Machine-learning estimates, not calculations

Formula, Symmetry, Case, Theory, Remark, Result
4H-SiC, P63mc, vacancy of Si next to interstitial Cr, surrogate HSE06, -, association energy for v_Si(-2) + Cr_i(+1) → v_Si–Cr_i(-1) 4.74 eV
2H-AlN, -, C on the Al sublattice in the first coordination shell of Sn substituting for Al, ML-HSE06, -, "complex binding energy, C_Al(+1) + Sn_Al(+1) → C_Al–Sn_Al(+2) -0.13 eV"
monoclinic HfO2, -, Be_Hf-Nb_Hf complex, ML-HSE06, -, binding energy (positive if they attract) (Be_Hf(-2) + Nb_Hf(0) → Be_Hf–Nb_Hf(-2)) 0.22 eV
hexagonal La2O3, -, substitutional Re on the La site in the first coordination shell of interstitial Co, ML-estimated HSE06, shallow levels aren't counted, ε(-3/-4) referenced to the valence band edge 5.24 eV
α-Al2O3, -, P_Al-Zr_Al pair, surrogate HSE06, -, binding energy (Fermi level at the conduction band's bottom) 1.99 eV
Si, Fd-3m, "interstitial N diffusion, diamond-cubic, charge 0", estimated HSE06, -, kinetic barrier to long-range diffusion 0.94 eV
beta-Ga2O3, C2/m, extra Fe atom between lattice sites as a nearest neighbour of a single Ti atom replacing Ga, estimated HSE06, shallow levels aren't counted, transition level above valence band (+3/+2) 1.73 eV
monoclinic ZrO2, -, Mg_Zr-Mo_Zr complex, surrogate HSE06, shallow levels aren't counted, location of ε(0/-1) above the valence band edge 3.18 eV
wurtzite GaN, P63mc, one Hf atom in place of a host Ga atom next to Mg on the Ga sublattice, ML-HSE06, -, binding energy with the Fermi level at mid-gap 0.54 eV
SnO, -, "mobile interstitial Mn carrying total charge +3, tetragonal", ML-HSE06, -, hopping barrier for long-range diffusion 0.67 eV
rhombohedral LaAlO3, -, F on O's site next to Ge on La's site, ML-estimated HSE06, shallow levels aren't counted, 0/-2 level relative to the VBM 4.8 eV
bixbyite In2O3, -, one Nb atom in place of a host In atom and one Be atom in place of a host In atom on neighbouring sites, estimated HSE06, -, binding energy for Be_In(0) + Nb_In(+2) → Be_In–Nb_In(+2) 0.37 eV
h-BN, -, B-on-N substitution next to substitutional Ag on the B site, ML-estimated HSE06, -, "binding energy, neutral complex from neutral partners 4.22 eV"
bixbyite Sc2O3, -, Al on the Sc sublattice immediately neighbouring the Zn_Sc substitutional defect, ML-predicted HSE06, shallow levels aren't counted, thermodynamic 0/-1 level above the valence band 1.17 eV